Estimates for ideal, clean interfaces

Q: What does ML-r²SCAN+rVV10 give for Cm AlGa3N4(010) [wurtzite (11-20)] on Fm-3m PrN(100)?
A: The work of separation is 2.16 J/m².

Q: What does ML-r²SCAN+rVV10 give for MgTe(10-10) (P6₃mc) deposited on TiO₂(110) (P4₂/mnm)?
A: The work of separation is 0.59 J/m².